| crystal | symmetry | functional | reflectance (650 nm) [%] |
|---|---|---|---|
| AlIn₂Ti₃ | P4/mmm | ML-DFT-r2SCAN | 50.5 |
| Hf4TiNb3Cu4 | P4/mmm | ML-DFT-r2SCAN | 57.2 |
| Ag₂In₈Nb₃ | Cmmm | ML-DFT-r2SCAN | 51.7 |
| Ga₃GeLa₂Pt₄ | P4̄m2 | ML-DFT-r2SCAN | 59.3 |